Estimates for ideal, clean interfaces

Pnma Ni2Ge(001) on Im-3m V(110) was studied in ML-estimated r2SCAN+rVV10, where its interfacial work of separation equals 4.93 J/m^2.

Ga(001) [Cmce] with a HfTe$_{2}$(0001) [P$\bar{3}$m1] overlayer was studied in ML-estimated r2SCAN+rVV10, where its interfacial work of separation equals 0.48 J/m^2.

Within ML-estimated r2SCAN+rVV10, Ca$_{4}$Bi$_{2}$O(001) [I4/mmm] with a CaTe(100) [Fm$\bar{3}$m] overlayer is found to have an interfacial work of separation of 0.94 J/m^2.

Within ML-estimated r2SCAN+rVV10, Pm-3m TbZn(110) on Fd-3m ZnGa2O4(100) (remark: this method failed a lab check: work of separation) is found to have an interfacial work of separation of 3.25 J/m^2.

SrSnO$_{3}$(001) [Pnma] with a TaB(010) [Cmcm] overlayer was studied in ML-estimated r2SCAN+rVV10 (remark: this method failed a lab check: work of separation), where its interfacial work of separation equals 3.72 J/m^2.

C2/m MgV2O6(10-1) on Immm Li2PdO2(001) was studied in ML-estimated r2SCAN+rVV10, where its interfacial work of separation equals 0.69 J/m^2.

Within ML-estimated r2SCAN+rVV10, P-43m Cu3TaTe4(100) on I4/mmm Ba2SnO4(001) is found to have an interfacial work of separation of 0.76 J/m^2.

CaTiO$_{3}$(100) [Pnma] with a Si$_{3}$N$_{4}$(10$\bar{1}$0) [P31c] overlayer was studied in ML-estimated r2SCAN+rVV10, where its interfacial work of separation equals 2.67 J/m^2.

Tl(0001) in contact with SrF$_{2}$(110) was studied in ML-estimated r2SCAN+rVV10 (remark: this method failed a lab check: a work of adhesion's change between two substrates), where its interfacial work of separation equals 0.34 J/m^2.

Y(0001) on Mo2N(001) (anti-anatase structure) was studied in ML-estimated r2SCAN+rVV10 (remark: this method has passed no lab check, and failed one on pairs that react), where its interfacial work of separation equals 3.21 J/m^2.

Within ML-estimated r2SCAN+rVV10, ThS$_{2}$(001) [Pnma] with a Lu(10$\bar{1}$1) [P6$_{3}$/mmc] overlayer (remark: this method failed a lab check: work of separation) is found to have an interfacial work of separation of 2.19 J/m^2.

Within ML-estimated r2SCAN+rVV10, Fd-3m Pd13Te3(111) on R-3 MnTiO3(0001) (remark: this method failed a lab check: work of separation) is found to have an interfacial work of separation of 1.52 J/m^2.

CuGaS$_{2}$(110) [I$\bar{4}$2d] with a Ba$_{3}$SnO(100) [Pm$\bar{3}$m] overlayer was studied in ML-estimated r2SCAN+rVV10 (remark: this method failed a lab check: work of separation), where its interfacial work of separation equals 1.56 J/m^2.

AlGaN$_{2}$(100) [Pmc2$_{1}$] [wurtzite (11-20)] with a NaH(100) [Fm$\bar{3}$m] overlayer was studied in ML-estimated r2SCAN+rVV10, where its interfacial work of separation equals 0.87 J/m^2.

ZnSnSb$_{2}$(110) [I$\bar{4}$2d] with a Fe$_{4}$N(110) [Pm$\bar{3}$m] overlayer was studied in ML-estimated r2SCAN+rVV10 (remark: this method failed a lab check: work of separation), where its interfacial work of separation equals 2.68 J/m^2.

ThSiO$_{4}$(100) [I4$_{1}$/amd] with a Pd$_{2}$Si(10$\bar{1}$0) [P$\bar{6}$2m] overlayer was studied in ML-estimated r2SCAN+rVV10 (remark: this method failed a lab check: work of separation), where its interfacial work of separation equals 1.27 J/m^2.